Estimated by a model fitted to DFT

trigonal CaMg₂As₂ (10-11) with a body-centered tetragonal In (001) overlayer | estimated r2SCAN+rVV10 (remark: this method failed a lab check: work of separation) | work per unit area to separate the interface into two free surfaces 0.66 J/m^2